Predictions of a model fitted to DFT for materials that may not exist (not simulated directly)

Pt3Sn(111) on TaN(11−20) (ε-TaN structure) by ML-r2SCAN+rVV10 (remark: this method failed a lab check) → separation work 1.94 J/m2
Rh(111) on a Ti2N(101) (anti-rutile structure) substrate by ML-r2SCAN+rVV10 (remark: this method failed a lab check) → separation work 4.29 J/m2
Pt(001) on a VC(110) (rock salt structure) substrate by ML-r2SCAN+rVV10 (remark: this method failed a lab check) → separation work 4.76 J/m2
Pb(001) on a TiAl-terminated Ti3AlC(001) (antiperovskite structure) substrate by ML-r2SCAN+rVV10 (remark: this method failed a lab check) → separation work 1.55 J/m2
Al(001) on a Si-terminated CoSi(111) (FeSi structure) substrate by ML-r2SCAN+rVV10 (remark: this method failed a lab check) → separation work 2.88 J/m2
Cu3Au(111) on a BaO(001) (rock salt structure) substrate by ML-r2SCAN+rVV10 (remark: this method failed a lab check) → separation work 0.83 J/m2
Ir(111) on a Li3PO4(110) (lithiophosphate structure) substrate by ML-r2SCAN+rVV10 (remark: this method failed a lab check) → separation work 0.65 J/m2
Na(110) on a PdSi(111) (MnP structure) substrate by ML-r2SCAN+rVV10 (remark: this method failed a lab check) → separation work 1.51 J/m2
Nb(110) on TaN(001) (rock salt structure) by ML-r2SCAN+rVV10 (remark: this method failed a lab check) → separation work 3.50 J/m2
Ir(001) on HfC(110) (rock salt structure) by ML-r2SCAN+rVV10 (remark: this method failed a lab check) → separation work 5.45 J/m2
Ca(111) on a V-terminated V2AlC(0001) (211 MAX structure) substrate by ML-r2SCAN+rVV10 (remark: this method failed a lab check) → separation work 2.27 J/m2
Al3Sc(111) on a TiO2-terminated BaTiO3(001) (cubic perovskite structure) substrate by ML-r2SCAN+rVV10 (remark: this method failed a lab check) → separation work 1.74 J/m2
Al(111) on a Nb2O5(111) (B-type pentoxide structure) substrate by ML-r2SCAN+rVV10 (remark: this method failed a lab check) → separation work 1.11 J/m2
Mo(110) on a TaN(10−11) (ε-TaN structure) substrate by ML-r2SCAN+rVV10 (remark: this method failed a lab check) → separation work 4.12 J/m2
Ag(001) on a SiC(11−20) (4H structure) substrate by ML-r2SCAN+rVV10 (remark: this method failed a lab check) → separation work 1.85 J/m2
NiAl(110) on a SrHfO3(001) (orthorhombic perovskite structure) substrate by ML-r2SCAN+rVV10 (remark: this method failed a lab check) → separation work 1.44 J/m2